Task: estimate the ML-r2SCAN meta-GGA result for the (010) surface of La2O(SO4)2 in Pbcn (from the bulk band edges).
Answer: ionisation energy 7.56 eV

Task: estimate the ML-HSE06 hybrid DFT result for the (100) facet of monoclinic Pb<sub>3</sub>TlSr<sub>2</sub>IO<sub>4</sub>F<sub>2</sub> in C2/m (from the bulk band edges).
Answer: ionisation energy 5.58 eV

Task: estimate the ML-HSE06 hybrid DFT result for the (20-1) surface of Ba2NiSi2O7 in Cm (from the bulk band edges).
Answer: ionisation energy 5.68 eV

Q: What does ML-HSE06 hybrid DFT give for the (010) facet of monoclinic Ga<sub>2</sub>InSb<sub>3</sub> in Cc (from the bulk band edges)?
A: The ionisation energy is 4.74 eV.

Task: estimate the ML-r2SCAN meta-GGA result for the (010) facet of orthorhombic ZnMgK<sub>2</sub>P<sub>2</sub> in Ibam (from the bulk band edges).
Answer: ionisation energy 1.95 eV

Task: estimate the ML-r2SCAN meta-GGA result for the (001) facet of orthorhombic Ca<sub>2</sub>CO<sub>4</sub> in Pnma (from the bulk band edges).
Answer: ionisation energy 5.54 eV

Task: estimate the ML-HSE06 hybrid DFT result for the (101) surface of RbNiO in I4/mmm (from the bulk band edges).
Answer: ionisation energy 2.51 eV

Q: What does ML-HSE06 hybrid DFT give for the (110) facet of orthorhombic Ag<sub>4</sub>Tl<sub>3</sub>HSe<sub>4</sub> in Ama2 (from the bulk band edges)?
A: The ionisation energy is 5.07 eV.

Q: What does ML-HSE06 hybrid DFT give for the (021) facet of monoclinic Ta<sub>2</sub>Cd<sub>2</sub>O<sub>7</sub> in C2/m (from the bulk band edges)?
A: The ionisation energy is 8.58 eV.

Q: What does ML-r2SCAN meta-GGA give for the (10-17) facet of rhombohedral TiZnO<sub>3</sub> in R-3 (from the bulk band edges)?
A: The ionisation energy is 7.37 eV.

Task: estimate the ML-r²SCAN+rVV10 result for the (001) facet of monoclinic Ca<sub>2</sub>GeP<sub>2</sub> in P2<sub>1</sub>/c (from the bulk band edges).
Answer: ionisation energy 3.84 eV

Q: What does ML-r2SCAN meta-GGA give for the (111) surface of Pr3NO3 in Pnma (from the bulk band edges) (remark: 4f levels left out)?
A: The ionisation energy is 3.33 eV.

Q: What does ML-r²SCAN+U give for the (110) surface of Ca2Mn3O8 in C2/m (from the bulk band edges)?
A: The ionisation energy is 5.99 eV.

Q: What does ML-HSE06 hybrid DFT give for the (010) facet of orthorhombic Fe<sub>3</sub>Mg<sub>3</sub>Cs<sub>2</sub>H<sub>2</sub>F<sub>19</sub> in Immm (from the bulk band edges)?
A: The ionisation energy is 9.56 eV.

Q: What does ML-r2SCAN meta-GGA give for the (111) surface of BaCaGaF7 in P2/c (from the bulk band edges)?
A: The ionisation energy is 8.87 eV.

Q: What does ML-HSE06 hybrid DFT give for the (001) facet of tetragonal AmAl<sub>2</sub>AcO<sub>6</sub> in P4<sub>2</sub>/ncm (from the bulk band edges)?
A: The ionisation energy is 4.60 eV.

Task: estimate the ML-HSE06 hybrid DFT result for the (0001) surface of CsTlY2S4 in P-6m2 (from the bulk band edges).
Answer: ionisation energy 2.61 eV

Q: What does ML-HSE06 hybrid DFT give for the (001) facet of tetragonal Zn<sub>2</sub>CdCa<sub>2</sub>Te<sub>5</sub> in I-4m2 (from the bulk band edges)?
A: The ionisation energy is 5.85 eV.

Q: What does ML-r²SCAN+rVV10 give for the (111) facet of cubic Rb<sub>2</sub>Te in Fm-3m (from the bulk band edges)?
A: The ionisation energy is 3.44 eV.

Task: estimate the ML-r2SCAN meta-GGA result for the (001) surface of Na2VO2(AsO4) in P-1 (from the bulk band edges).
Answer: ionisation energy 7.03 eV

Task: estimate the ML-r²SCAN+rVV10 result for the (012) facet of monoclinic ScAs<sub>3</sub>S<sub>6</sub> in P2<sub>1</sub>/m (from the bulk band edges).
Answer: ionisation energy 5.45 eV

Task: estimate the ML-HSE06 hybrid DFT result for the (121) facet of orthorhombic Li<sub>2</sub>CsCl<sub>3</sub> in Pbcn (from the bulk band edges).
Answer: ionisation energy 7.86 eV

Task: estimate the ML-HSE06 hybrid DFT result for the (100) facet of monoclinic SrBa<sub>2</sub>Sb<sub>2</sub> in P2<sub>1</sub>/c (from the bulk band edges).
Answer: ionisation energy 3.70 eV

Task: estimate the ML-HSE06 hybrid DFT result for the (100) facet of inverse perovskite Ba<sub>3</sub>SiO (from the bulk band edges).
Answer: ionisation energy 1.76 eV

Task: estimate the ML-r2SCAN meta-GGA result for the (010) facet of orthorhombic PbHf<sub>3</sub>O<sub>8</sub> in Immm (from the bulk band edges).
Answer: ionisation energy 7.64 eV

Q: What does ML-HSE06 hybrid DFT give for the (0001) facet of rhombohedral Ti<sub>3</sub>B<sub>4</sub>O<sub>12</sub> in R-3 (from the bulk band edges)?
A: The ionisation energy is 9.09 eV.

Task: estimate the ML-HSE06 hybrid DFT result for the (010) facet of monoclinic NbON in C2/m (from the bulk band edges).
Answer: ionisation energy 6.99 eV

Task: estimate the ML-HSE06 hybrid DFT result for the (0001) facet of trigonal Cs<sub>3</sub>YB<sub>2</sub>O<sub>6</sub> in P-3m1 (from the bulk band edges).
Answer: ionisation energy 3.69 eV

Q: What does ML-r²SCAN+rVV10 give for the (100) surface of C4H6GdFO6 in C2/m (from the bulk band edges)?
A: The ionisation energy is 7.09 eV.

Q: What does ML-r²SCAN+rVV10 give for the (10-1) surface of Sr2GeTe2Se2 in P21/m (from the bulk band edges)?
A: The ionisation energy is 4.18 eV.

Task: estimate the ML-r2SCAN meta-GGA result for the (010) facet of triclinic WFeSr<sub>2</sub>O<sub>6</sub> in P-1 (from the bulk band edges).
Answer: ionisation energy 4.02 eV

Task: estimate the ML-r2SCAN meta-GGA result for the (011) facet of orthorhombic Al<sub>4</sub>BCP in Imma (from the bulk band edges).
Answer: ionisation energy 4.71 eV